# ML estimates for real and hypothetical materials (not calculations)

Task: estimate the ML-r²SCAN result for Cs3NaTh2O6 in C2/c (at 300 K).
Answer: κ<sub>lat</sub> without phonon-isotope scattering 1.54 W/mK

Q: What does ML-r²SCAN give for Mn<sub>4</sub>OF<sub>6</sub> in P4<sub>2</sub>/nmc, #137?
A: The lattice contribution to the thermal conductivity at 300 K (directional average, single isotope per element, r2SCAN + BTE) is 3.5 W/mK.

Q: What does ML-r²SCAN give for SrAlSiN<sub>3</sub> in P2<sub>1</sub>, #4 (calculated at 300 K)?
A: The κ<sub>lat</sub> without phonon-isotope scattering is 19.0 W/mK.

Q: What does ML-r²SCAN give for CoMnB<sub>2</sub>O<sub>5</sub> in P-1, #2 (calculated at 300 K)?
A: The κ<sub>lat</sub> without phonon-isotope scattering is 5.4 W/mK.

Task: estimate the ML-r²SCAN result for Ba2CaS3 in Pnma.
Answer: lattice contribution to the thermal conductivity at 300 K (directional average, single isotope per element, r2SCAN + BTE) 2.87 W/mK

Q: What does ML-r²SCAN give for LaTaO<sub>4</sub> in P-1, #2?
A: The lattice contribution to the thermal conductivity at 300 K (directional average, single isotope per element, r2SCAN + BTE) is 2.63 W/mK.

Task: estimate the ML-r²SCAN result for GdSiBO<sub>5</sub> in P2<sub>1</sub>/c, #14 (calculated at 300 K).
Answer: κ<sub>lat</sub> without phonon-isotope scattering 6.6 W/mK

Task: estimate the ML-r²SCAN result for Ba3ZrPd2O9 in P63/mmc (at 300 K).
Answer: κ<sub>lat</sub> without phonon-isotope scattering 3.8 W/mK

Task: estimate the ML-r²SCAN result for SrGdTiVO<sub>6</sub> in Cc, #9 (calculated at 300 K).
Answer: κ<sub>lat</sub> without phonon-isotope scattering 3.8 W/mK

Task: estimate the ML-r²SCAN result for CdIn<sub>2</sub>F<sub>8</sub> in C2/m, #12 (calculated at 300 K).
Answer: κ<sub>lat</sub> without phonon-isotope scattering 2.86 W/mK

Q: What does ML-r2SCAN+rVV10 give for LiAlGaAgSe4 in I-4 (T = 300 K)?
A: The κ<sub>lat</sub> without phonon-isotope scattering is 2.20 W/mK.

Task: estimate the ML-r²SCAN result for CaPdO<sub>3</sub> in P-1, #2 (calculated at 300 K).
Answer: κ<sub>lat</sub> without phonon-isotope scattering 11.2 W/mK